Estimated by a model fitted to DFT

[estimated r2SCAN] Si2N2O in Cmc21, -1 state of Cu in interstitial configuration, orthorhombic: rate-limiting migration barrier = 0.41 eV
[ML-estimated HSE06] alpha-quartz SiO2, extra Cu atom between lattice sites directly beside a single Be interstitial (remark: shallow levels aren't counted): energy of the +4/+3 transition above the valence band top = 0.5 eV
[surrogate HSE06] monoclinic HfO2 in P21/c, complex of phosphorus in place of one hafnium atom and a beryllium interstitial: binding energy (positive if they attract) (P_Hf(-3) + Be_i(0) → P_Hf–Be_i(-3)) = 2.21 eV
[surrogate HSE06] cubic GaAs, 1NN complex of substitutional F on the As site with one Sn atom in place of a host Ga atom: charge-conserving binding energy for F_As(0) + Sn_Ga(+1) → F_As–Sn_Ga(+1) = 0.8 eV
[ML-HSE] 4H-CSi, Sr substitutional on C paired with a vanadium substitutional on Si: E_b (Fermi level in the middle of the gap, positive = bound) = 1.84 eV
[ML-estimated HSE06] monoclinic ZrO2, Na on Zr's site next to Si on Zr's site: binding energy of the neutral pair = 1.9 eV
[ML-HSE06] 2H-AlN, La_Al substitutional defect next to the Ca_Al substitutional defect: complex binding energy with E_F at mid-gap = -0.03 eV
[ML-predicted HSE06] Si-I, Pd on Si's site next to interstitial F: fixed-charge binding energy for Pd_Si(0) + F_i(-1) → Pd_Si–F_i(-1) = 0.94 eV
[estimated HSE06] Sc2O3 in Ia-3, vacancy-mediated As diffusion, bixbyite, on O's site, paired with a vacancy of O, charge -1: long-range migration barrier = 3.29 eV
[ML-predicted HSE06] α-Al2O3, Nb on Al's site next to Sn on Al's site: binding energy (positive if they attract) (Nb_Al(0) + Sn_Al(0) → Nb_Al–Sn_Al(0)) = 0.89 eV
[ML-HSE06] MgO in Fm-3m, complex of Al at a site normally held by Mg and a single Ti atom replacing Mg at nearest-neighbour separation (remark: shallow levels aren't counted): CBM-referenced depth of ε(+1/0) = 0.07 eV
[ML-predicted HSE06] GaP, N_int [+1], zinc-blende: hopping barrier for long-range diffusion = 1.54 eV